Estimates, from a fitted model

Columns: ML-estimated atomic volume [Å³]; ML-estimated formation enthalpy [eV/atom]; ML-estimated thermal conductivity [W/(m K)]; ML-estimated Young's modulus [GPa]; ML-estimated incompressibility [gigapascals]
BrMn2O15P3S2 = 13.6 -2.05 2.1 66 53
Na3Cr2Sb3S12 = 23 -0.69 1.0 38.3 28.9
NdCd13 = 22 -0.12 34 72 55
Ho2MgSn2Pb2Se10 = 26 -1.01 0.51 57 46.0
Ba2SnGe2 = 31 -0.64 5.5 52 36.1
MgRe6P2H12O14 = 10.6 -1.27 2.4 68 54
P4/mbm Ho2InSi2 = 21 -0.73 16 115 83
BH6Au2C6P4 = 14.1 0.09 2.3 21.7 16.1
BaSi4Tl2 = 25 -0.15 7.5 62 47.2
RbSi18C14O40 = 15.8 -2.17 6.0 48.5 28.7
FeSb0.1As0.9 = 14.3 -0.22 3.1 192 119
P4/mmm FeBi2BrO4 = 16.2 -1.38 1.9 81 70
R-3 MgHf(BO3)2 = 9.8 -3.16 10 223 154
KTeOCl3 = 27 -1.36 0.55 18.2 13.6
GeSe0.1S1.9 = 25 -0.44 3.0 33.0 19.9
RbPrC2O6 = 13.9 -2.38 1.3 63 54
Ca0.5Tb0.5MnO3 = 10.9 -2.81 2.7 209 172
C6H3NIF5 = 13.2 -0.63 1.5 10.4 9.8
RbFeAg2Br5 = 30 -0.92 0.37 16.1 14.8
CsC2O2F3 = 16.0 -1.82 1.2 16.2 13.4
EuP2Rh3 = 15.9 -1.03 8 176 140
KGdSi2O6 = 14.1 -3.26 2.3 97 74
H2Li14Ge3O14 = 9.8 -2.14 3.0 96 62
Ba5Al5In = 33 -0.35 4.1 46.5 30.1
NaCrPO5 = 11.1 -2.42 4.3 130 90
SrYCuS3 = 22 -1.93 1.7 83 62
Hg3K2O10W3 = 16.9 -1.82 1.4 52 45.4
TbCu2B3O8 = 10.5 -2.43 3.7 138 116
CsLaTe4Sn = 41 -1.05 0.54 21.7 14.9
Ge2PbI8 = 40 -0.39 0.43 16.8 13.2
Eu3GaTeI7 = 39 -1.54 0.48 24.5 19.8
Cu2SCl5O = 22 -0.64 0.9 19.0 16.5